Properties predicted by machine learning for real and hypothetical materials (not simulated directly):

ML-r²SCAN+rVV10 run on CaCl₂(110) with a MgSe(100) overlayer (remark: this method failed a lab check) finished: work of separation = 0.38 J/m²
ML-r²SCAN+U run on Ba₂Mo₂CoF₁₂ in P1̄, (011) surface, from the bulk band edges finished: ionization energy = 5.92 eV
ML-r²SCAN+rVV10 with HSE06 band edges run on CrO₂(100)/CaPtF₆(112̄0) interface (remark: this method failed a lab check) finished: electron barrier = 1.92 eV
ML-RPBE run on GeBi₂Mo₄Se₂S₁₁ in Pn3̄m, (111) surface finished: adsorption energy of O by RPBE = 0.61 eV
ML-HSE run on CH₁₀AlFMn₂O₆P₂ in Cmcm, hydrogen vacancy (VH) (remark: further charges may be stable) finished: transition level above valence band (0/-1) = 3.35 eV
ML-r²SCAN+rVV10 with HSE06 band edges run on In(101)/AgAlTe₂(103) interface (remark: this method failed a lab check) finished: electron barrier = 1.18 eV
ML-r²SCAN run on CaBe2Ge2-type LaPt₂Ge₂, (101) surface finished: surface energy = 1.21 J/m²
ML-HSE06 + spin-orbit coupling run on InP/In₀.₅Ga₀.₅As₀.₅Sb₀.₅ grown on GaAs(001) (remark: this method failed a lab check) finished: hole barrier from the first layer into the second = -1.09 eV
ML-GGA-PBEsol run on HfAl₁₅V₂B₃₆ in Cmmm finished: formation energy = -0.23 eV per atom
ML-r²SCAN+rVV10 with HSE06 band edges run on BaB₂Se₆(001)/cubic C(100) heterointerface finished: valence offset (film less substrate) = 0.36 eV
ML-r²SCAN with HSE06 band edges run on AlGaSb₂(001)/Sc₅Sn₃ interface (remark: this method failed a lab check) finished: electron barrier = 0.33 eV
ML-r²SCAN run on KTl₂Sc₃F₁₂ in R3̄m finished: electron effective mass = 3.4 electron masses
ML-r²SCAN run on lanthanum monotelluride (LaTe) in P6₃/mmc, (202̄3) surface finished: surface energy = 0.68 J/m²
ML-r²SCAN run on Ge(PO₄)F in Pnma finished: hole mass = 3.15 m_e
ML-r²SCAN run on amorphous Ge₁₁La₂₂Se₆₇ (remark: a learned potential made the glass) finished: static dielectric constant = 17.5
ML-r²SCAN with HSE06 band edges run on β-Ga₂O₃(100)/LaZn interface (remark: this method failed a lab check) finished: electron barrier = 0.04 eV